WO<sub>3</sub> (001) grown on SrTiN<sub>2</sub> (001) | ML-r²SCAN+rVV10 with HSE06 band edges | conduction offset (film less substrate) -2.17 eV
triclinic C<sub>9</sub>H<sub>13</sub>NO<sub>5</sub> (P-1, No. 2) | ML-HSE06 | estimated least direct gap 4.15 eV